Approximate values from a learned model for possibly hypothetical materials (not calculations).

ML-DFT-r2SCAN gives cobalt-hafnium-boron metallic glass (79 at.% Co, 15 at.% Hf and 6 at.% B) (remark: a learned potential made the glass) a ΔE$_{f}$ of -0.03 eV atom⁻¹.
ML-r2SCAN+rVV10 gives a-Si$_{15.8}$Ta$_{10.7}$Hf$_{5}$O$_{68.5}$ (remark: a learned potential made the glass) a ΔE$_{f}$ of -3.07 eV atom⁻¹.
ML-r2SCAN+rVV10 gives amorphous indium-aluminum-silicon-selenium (37 at.% In, 29 at.% Al, 25 at.% Si and 9 at.% Se) (remark: a learned potential made the glass) a ΔE$_{f}$ of -0.09 eV atom⁻¹.
ML-r2SCAN+rVV10 gives amorphous aluminum-germanium-selenium (46 at.% Al, 4 at.% Ge and 50 at.% Se) (remark: a learned potential made the glass) a ΔE$_{f}$ of -0.77 eV atom⁻¹.